Values estimated by a neural network for real and hypothetical materials

According to ML-r2SCAN+rVV10, the interface between La(111) and MgAl<sub>2</sub>O<sub>4</sub>(001) (remark: this method failed a lab check) has an ideal work of separation (W<sub>sep</sub>) of 0.94 J m⁻².
At the ML-r2SCAN+rVV10 level, the interface between Ga(010) and LaAlO<sub>3</sub>(10−10) (remark: this method failed a lab check) shows an ideal work of separation (W<sub>sep</sub>) of 0.90 J m⁻².
At the ML-r2SCAN+rVV10 level, Pt3Sn(111) on IrSi(010) (MnP structure) (remark: this method failed a lab check) shows an ideal work of separation (W<sub>sep</sub>) of 3.44 J m⁻².
According to ML-r2SCAN+rVV10, the interface between Ce(001) and WC-terminated W<sub>2</sub>C(110) (remark: this method failed a lab check) has an ideal work of separation (W<sub>sep</sub>) of 3.96 J m⁻².
At the ML-r2SCAN+rVV10 level, the interface between Pt<sub>3</sub>Sn(111) and graphite-type C(0001) (remark: this method failed a lab check) shows an ideal work of separation (W<sub>sep</sub>) of 0.50 J m⁻².
According to ML-r2SCAN+rVV10, the interface between Nb(110) and Bi<sub>2</sub>O<sub>3</sub>(−101) (remark: this method failed a lab check) has an ideal work of separation (W<sub>sep</sub>) of 3.09 J m⁻².
According to ML-r2SCAN+rVV10, the interface between W(110) and MgTiO<sub>3</sub>(0001) (remark: this method failed a lab check) has an ideal work of separation (W<sub>sep</sub>) of 1.43 J m⁻².
At the ML-r2SCAN+rVV10 level, the interface between Na(110) and AlN(11−20) (remark: this method failed a lab check) shows an ideal work of separation (W<sub>sep</sub>) of 0.71 J m⁻².
According to ML-r2SCAN+rVV10, the interface between TiN(001) and Ga-terminated Ti<sub>2</sub>GaC(0001) (remark: this method failed a lab check) has an ideal work of separation (W<sub>sep</sub>) of 1.57 J m⁻².
At the ML-r2SCAN+rVV10 level, the interface between Pb(001) and NbC(001) (remark: this method failed a lab check) shows an ideal work of separation (W<sub>sep</sub>) of 0.94 J m⁻².
At the ML-r2SCAN+rVV10 level, the interface between Cu(111) and MgO(001) (remark: this method failed a lab check) shows an ideal work of separation (W<sub>sep</sub>) of 0.77 J m⁻².
According to ML-r2SCAN+rVV10, the interface between Hf(0001) and TiO2-terminated SrTiO<sub>3</sub>(001) (remark: this method failed a lab check) has an ideal work of separation (W<sub>sep</sub>) of 2.95 J m⁻².
At the ML-r2SCAN+rVV10 level, the interface between TiN(001) and tetragonal zirconia-type HfO<sub>2</sub>(001) (remark: this method failed a lab check) shows an ideal work of separation (W<sub>sep</sub>) of 1.13 J m⁻².
According to ML-r2SCAN+rVV10, AgMg(110) on LiCl(001) (rock salt structure) (remark: this method failed a lab check) has an ideal work of separation (W<sub>sep</sub>) of 0.25 J m⁻².
According to ML-r2SCAN+rVV10, the interface between Sn(100) and C54-type TiSi<sub>2</sub>(111) (remark: this method failed a lab check) has an ideal work of separation (W<sub>sep</sub>) of 1.22 J m⁻².
According to ML-r2SCAN+rVV10, Cu(001) on Ca-ended CaTiO3(010) (orthorhombic perovskite structure) (remark: this method failed a lab check) has an ideal work of separation (W<sub>sep</sub>) of 0.98 J m⁻².
At the ML-r2SCAN+rVV10 level, Pd(001) on LiF(110) (rock salt structure) (remark: this method failed a lab check) shows an ideal work of separation (W<sub>sep</sub>) of 0.66 J m⁻².
At the ML-r2SCAN+rVV10 level, CuAu(101) on HfC(110) (rock salt structure) (remark: this method failed a lab check) shows an ideal work of separation (W<sub>sep</sub>) of 3.28 J m⁻².
At the ML-r2SCAN+rVV10 level, the interface between Au(001) and BaF<sub>2</sub>(111) (remark: this method failed a lab check) shows an ideal work of separation (W<sub>sep</sub>) of 0.46 J m⁻².
According to ML-r2SCAN+rVV10, the interface between Pt(111) and Li-terminated LiAlO<sub>2</sub>(101) (remark: this method failed a lab check) has an ideal work of separation (W<sub>sep</sub>) of 0.82 J m⁻².
According to ML-r2SCAN+rVV10, the interface between Pb(111) and TaN-terminated Ta<sub>2</sub>N(10−11) (remark: this method failed a lab check) has an ideal work of separation (W<sub>sep</sub>) of 1.36 J m⁻².
At the ML-r2SCAN+rVV10 level, the interface between V(110) and HfSi(210) (remark: this method failed a lab check) shows an ideal work of separation (W<sub>sep</sub>) of 4.00 J m⁻².
According to ML-r2SCAN+rVV10, the interface between Pt<sub>3</sub>Sn(111) and La<sub>2</sub>SiO<sub>5</sub>(−101) (remark: this method failed a lab check) has an ideal work of separation (W<sub>sep</sub>) of 1.03 J m⁻².
At the ML-r2SCAN+rVV10 level, the interface between Ru(0001) and S-terminated Ti<sub>2</sub>SC(0001) (remark: this method failed a lab check) shows an ideal work of separation (W<sub>sep</sub>) of 2.67 J m⁻².
According to ML-r2SCAN+rVV10, the interface between Rh(001) and Nb-terminated Nb<sub>2</sub>AlC(0001) (remark: this method failed a lab check) has an ideal work of separation (W<sub>sep</sub>) of 6.33 J m⁻².
At the ML-r2SCAN+rVV10 level, the interface between Ni(111) and VSi-terminated V<sub>3</sub>Si(001) (remark: this method failed a lab check) shows an ideal work of separation (W<sub>sep</sub>) of 4.65 J m⁻².
At the ML-r2SCAN+rVV10 level, the interface between Pb(111) and BeO(11−20) (remark: this method failed a lab check) shows an ideal work of separation (W<sub>sep</sub>) of 0.33 J m⁻².
At the ML-r2SCAN+rVV10 level, Rh(111) on Ta-ended TaN(10−11) (tungsten carbide structure) (remark: this method failed a lab check) shows an ideal work of separation (W<sub>sep</sub>) of 5.36 J m⁻².
At the ML-r2SCAN+rVV10 level, the interface between Ga(010) and WO<sub>2</sub>(111) (remark: this method failed a lab check) shows an ideal work of separation (W<sub>sep</sub>) of 1.36 J m⁻².
At the ML-r2SCAN+rVV10 level, the interface between CuAu(101) and MgSiN<sub>2</sub>(100) (remark: this method failed a lab check) shows an ideal work of separation (W<sub>sep</sub>) of 1.69 J m⁻².
According to ML-r2SCAN+rVV10, the interface between CoAl(110) and HfSiO<sub>4</sub>(101) (remark: this method failed a lab check) has an ideal work of separation (W<sub>sep</sub>) of 1.36 J m⁻².
At the ML-r2SCAN+rVV10 level, the interface between V(110) and LiGaO<sub>2</sub>(100) (remark: this method failed a lab check) shows an ideal work of separation (W<sub>sep</sub>) of 3.03 J m⁻².